Surrogate-model predictions

With surrogate r2SCAN, we obtain for the Cd interstitial carrying total charge +2 in HfO2 (polar orthorhombic) a diffusion barrier of 1.6 eV.